Surrogate-model predictions

Formula  Symmetry  System  Functional  Remark  Result
SiGe, ordered as zinc blende (the real alloy is random)  -  Ni interstitial beside As at a Si site  ML-estimated HSE06  -  binding energy (positive if they attract) (As_Si(+1) + Ni_i(0) + e⁻ → As_Si–Ni_i(0)) 0.08 eV
anatase TiO2  I41/amd  Br_O-Cl_O complex  ML-HSE06  shallow levels aren't counted  +4/+2 thermodynamic level (from VBM) 1.09 eV
GeO2  P3121  H interstitial in charge state -1, α-quartz  ML-HSE06  -  diffusion barrier 0.66 eV
baddeleyite-type HfO2  -  nearest-neighbor pair of an extra, interstitial nickel atom and sulfur substituting for oxygen  ML-HSE06  -  binding energy (positive if they attract) (between neutral defects) 0.65 eV
diamond  -  Ga on C's site next to a vacancy of C  ML-HSE06  -  association energy for Ga_C(0) + v_C(+1) → Ga_C–v_C(+1) 7.43 eV
2H-MoS2  P63/mmc  Si occupying one Mo site and one Al atom in place of a host Mo atom side by side  estimated HSE06  -  fixed-charge binding energy for Al_Mo(-1) + Si_Mo(0) → Al_Mo–Si_Mo(-1) 0.39 eV
alpha-Al2O3  R-3c  C interstitial paired with substitutional Lu on the Al site at nearest-neighbour distance  ML-predicted HSE06  shallow levels aren't counted  position of the +2/+1 level above the VBM 2.49 eV
wurtzite AlN  -  substitutional Mn on the Al sublattice next to a missing N atom  ML-HSE06  -  reaction energy gain for Mn_Al(+1) + v_N(+1) → Mn_Al–v_N(+2) 0.8 eV
wurtzite GaN  -  Ta on Ga's site next to Y on Ga's site  surrogate HSE06  -  binding energy (positive if they attract) (Ta_Ga(+1) + Y_Ga(0) → Ta_Ga–Y_Ga(+1)) 0.24 eV
InGaAs2  P-4m2  W interstitial in the +1 charge state, ordered zinc-blende  estimated HSE06  -  migration energy 0.9 eV
4H-SiC  -  tin on the carbon site beside gallium at a silicon site  estimated HSE06  shallow levels aren't counted  transition level for 0/-1 relative to the VBM 1.6 eV
zinc-blende GaAs  F-43m  In on Ga's site next to Sr on Ga's site  ML-HSE06  shallow levels aren't counted  position of the 0/-1 level above the VBM 0.15 eV
zinc-blende AlAs  -  V_Al-Fe_i pair  estimated HSE06  shallow levels aren't counted  energy of the +1/0 transition below the conduction band bottom 1.73 eV
β-Si3N4  -  nearest-neighbor pair of an extra, interstitial Fe atom and a Nb atom occupying a Si site  surrogate HSE06  -  energy released by the reaction Nb_Si(-1) + Fe_i(0) → Nb_Si–Fe_i(-1) 1.22 eV
periclase (MgO)  -  nearest-neighbor pair of an extra, interstitial hydrogen atom and interstitial copper  estimated HSE06  shallow levels aren't counted  0/-2 level relative to the VBM 6.39 eV
fluorite CaF2  -  Mg on Ca's site next to Ta on Ca's site  ML-estimated HSE06  shallow levels aren't counted  -2/-3 charge-state transition energy above the VBM 9.35 eV